Estimated by a model fitted to DFT

Q: What does ML-r2SCAN+rVV10 give for LaMg(100) grown on CrB4(100)?
A: The interface separation energy is 3.97 J m⁻².

Q: What does ML-r2SCAN+rVV10 give for Fm-3m NiSi2(111) on Pnma Ca3AsN(110) (remark: this method failed a lab check: work of separation)?
A: The interface separation energy is 1.3 J m⁻².

Q: What does ML-r2SCAN+rVV10 give for Re(0001) on MgB2(10−11) (aluminium diboride structure) (remark: this method has passed no lab check, and failed one on pairs that react)?
A: The work of interfacial separation per unit area is 4.13 J m⁻².

Q: What does ML-r2SCAN+rVV10 give for HfH2(112) grown on Nb3Si2(110)?
A: The interface separation energy is 2.89 J m⁻².

Task: estimate the ML-r2SCAN+rVV10 result for TaGe2(0001) grown on PdHg(110).
Answer: interface separation energy 2.37 J m⁻²

Q: What does ML-r2SCAN+rVV10 give for PrB6(111) grown on Fe3O4(111)?
A: The interface separation energy is 2.52 J m⁻².

Task: estimate the ML-r2SCAN+rVV10 result for YSe(100) grown on IrO2(100).
Answer: interface separation energy 3.42 J m⁻²

Q: What does ML-r2SCAN+rVV10 give for P63/mmc Mg(0001) on P63/mmc Co(0001)?
A: The interface separation energy is 2.57 J m⁻².

Q: What does ML-r2SCAN+rVV10 give for NiGe(001) grown on InTaO4(010) (remark: this method failed a lab check: work of separation)?
A: The interface separation energy is 1.19 J m⁻².

Q: What does ML-r2SCAN+rVV10 give for ScRh3(110) grown on Y2Si2O7(110) (remark: this method failed a lab check: work of separation)?
A: The interface separation energy is 1.31 J m⁻².

Task: estimate the ML-r2SCAN+rVV10 result for Ag(100) grown on AgInTe2(001) (remark: this method failed a lab check: work of separation).
Answer: interface separation energy 1.36 J m⁻²

Q: What does ML-r2SCAN+rVV10 give for R-3 MgPSe3(0001) on P-3m1 Hf2N2S(0001)?
A: The interface separation energy is 0.46 J m⁻².

Q: What does ML-r2SCAN+rVV10 give for Ni(111) grown on ZrTe2(0001)?
A: The interface separation energy is 1.43 J m⁻².

Q: What does ML-r2SCAN+rVV10 give for LaMg3(100) grown on HgIn(11-20)?
A: The interface separation energy is 1.92 J m⁻².

Task: estimate the ML-r2SCAN+rVV10 result for Zr(0001)/RuB2(110) (remark: this method has passed no lab check, and failed one on pairs that react).
Answer: work of interfacial separation per unit area 5.11 J m⁻²

Q: What does ML-r2SCAN+rVV10 give for InN(10-10) grown on MgGeAs2(100)?
A: The interface separation energy is 1.57 J m⁻².